Estimates, from a fitted model

# ML-estimated atomic volume [Å^3]; ML-estimated enthalpy of formation [eV/at.]
KSiSeO₄F | 14.2, -2.25
Lu6Sb2Se | 26, -1.02
H6N6WZn3 | 11.1, -0.23
GaLiRb₂Cl₆ (R3̄m) | 25, -1.96
GaSC₂Cl₃ | 24, -0.51
Na₂Mn(SeS₄)₂·2H₂O | 18.8, -0.57
NdSb₂W | 24, -0.56
TmTi3 | 20, -0.03